Estimates, from a fitted model

Table. ML-estimated formation enthalpy [eV per atom].
PrAs$_{12}$: -0.25
Li$_{0.9}$Sb$_{1.1}$: -0.38
orthorhombic tantalum monohydride (space group Cccm): -0.17
GaVO4: -2.3
CeMo$_{2}$: 0.00
Hf$_{3}$Co$_{3}$Ni$_{11}$: -0.38
Ga$_{21}$Co$_{8}$: -0.29
GeRhBr$_{7}$: -0.61
Cs$_{3}$Na(SeO$_{4}$)$_{2}$: -1.6
Zr0.6Si0.4Sb: -0.65
NdGe2I7: -0.79
SrCe$_{0.9}$Y$_{0.1}$O$_{2.975}$: -3.5
manganese(VI) oxide: -1.0
antimony pentafluoride: -2.3
TeFeO$_{4}$: -1.4
Cs(CuSe)$_{2}$: -0.64
Sm$_{2}$Mn$_{3}$Ga$_{9}$: -0.42
dysprosium indate: -2.9
Bi$_{2}$La: -0.8
Sb$_{2}$S: -0.18
Sr$_{7}$Cu$_{2}$B$_{10}$Br$_{2}$O$_{23}$: -2.8
PrMn$_{2}$: -0.04
TiB$_{4}$: -0.59
europium(III) iodide: -1.5
K$_{3}$Ba$_{2}$Cl$_{7}$: -2.6
rhombohedral K$_{0.4}$Sn$_{3.6}$P$_{2.65}$ (space group R-3m): -0.21
Al$_{3}$Ag$_{5}$SF$_{20}$: -2.6
FeIO$_{4}$: -0.9
Ni$_{19}$Sn$_{12}$: -0.30
Sr$_{7}$Sn$_{39}$: -0.31
TiGeO4: -2.6
I5Sb: -0.17